Estimated by a model fitted to DFT

crystal; theory; work of separation W_sep [J/m²]
hexagonal WS2(0001)/tetragonal Sr2ZnN2(110) junction; surrogate r²SCAN+rVV10; 0.5
Pm-3m ScPd3(110) on P63/mmc Tb(10-10); surrogate r²SCAN+rVV10; 3.7
tetragonal Nb4O5(101)/tetragonal SrGa4(103) junction; surrogate r²SCAN+rVV10; 1.8
hexagonal CoSn(10-10)/cubic Rh2P(111) junction; surrogate r²SCAN+rVV10; 2.8